These calculated values have been blurred a little, so none is exact

We ran approximate HSE06 on substitutional Al on the Mg sublattice paired with an Al_Mg substitution in periclase (MgO) and found that its defect-pair binding energy for Al_Mg(+1) + Al_Mg(+1) → Al_Mg–Al_Mg(+2) is -0.27 eV.
When the Ge-on-Si substitution and the Ni interstitial side by side in diamond cubic Si (space group Fd-3m) is calculated with approximate HSE06 (remark: Ge_Si–Ni_i(+1) is lower with its parts further apart; Ge_Si–Ni_i(0) is lower with its parts further apart), the thermodynamic charge transition level (+1/0) from the valence band is -0.13 eV.
We ran approximate HSE06 on a single Zr atom replacing Y adjacent to F at a site normally held by O in cubic Y2O3 and found that its binding energy for F_O(+1) + Zr_Y(+1) → F_O–Zr_Y(+2) is -0.57 eV.
We ran approximate HSE06 on a nearest-neighbor pair of W substituting for Hf and a La_Hf substitution in HfZrO4 (space group Pc) (an ordered alloy) and found that its E_B (neutral) is 3.26 eV.
When Hf substituting for Si next to Si replacing a N atom in β-Si3N4 is calculated with approximate HSE06 (remark: Hf_Si–Si_N(+4) may not be converged; Hf_Si–Si_N(+3) may not be converged), the ε(+4/+3) above the valence band maximum is 0.49 eV.
When mobile interstitial W carrying total charge +2 in hafnon, HfSiO4 (unpaired electrons: 2) is calculated with approximate r2SCAN, the activation energy for migration (along [0 0 1]) is 0.89 eV.
When Ti_Zn bound to a nearest-neighbour Zn vacancy carrying total charge 0 in ZnO (space group P63mc) (wurtzite) is calculated with approximate r2SCAN, the migration barrier (within the (0 0 1) plane) is 1.32 eV.
We ran approximate r2SCAN on interstitial Ni, q = +2 in Ga2O3 (space group C2/m) (β-phase, unpaired electrons: 2) and found that its rate-limiting migration barrier (along [0 1 0]) is 0.71 eV.
We ran approximate HSE06 on Sr on Zr's site next to a vacancy of O in m-ZrO2 and found that its binding energy (positive if they attract) (Sr_Zr(-2) + v_O(+1) → Sr_Zr–v_O(-1)) is 1.04 eV.
When a complex of one Sc atom in place of a host Ga atom and one As atom in place of a host N atom at nearest-neighbour separation in wurtzite GaN (space group P63mc) is calculated with approximate HSE06, the neutral binding energy is -0.32 eV.
We ran approximate HSE06 on substitutional N on the O sublattice paired with N replacing an O atom in bixbyite Sc2O3 and found that its CBM-referenced depth of ε(+1/-2) is 2.28 eV.
When Ga on Al's site next to Zr on Al's site in wurtzite AlN (space group P63mc) is calculated with approximate HSE06, the fixed-charge binding energy (q = -1) is 0.02 eV.
When Ta-site Mo with an adjacent Ta vacancy in Ta (space group Im-3m) (bcc) is calculated with approximate r2SCAN, the long-range migration barrier (in all three dimensions) is 1.74 eV.
When a nearest-neighbor pair of substitutional nitrogen on the oxygen sublattice and a N_O substitution in sinoite (Si2N2O) is calculated with approximate HSE06, the binding energy associated with N_O(+1) + N_O(+1) → N_O–N_O(+2) is 1.84 eV.
We ran approximate r2SCAN on Ta-site Ag with an adjacent Ta vacancy in WC-type TaN and found that its migration enthalpy (within the (0 0 1) plane) is 3.31 eV.
We ran approximate HSE06 on a nearest-neighbor pair of a F atom at an interstitial site and a Mg atom occupying a Si site in α-quartz SiO2 (remark: Mg_Si–F_i(0) can rearrange into a lower defect; Mg_Si–F_i(-1) can rearrange into a lower defect; Mg_Si–F_i can rearrange into a lower defect) and found that its transition level above valence band (0/-1) is 1.43 eV.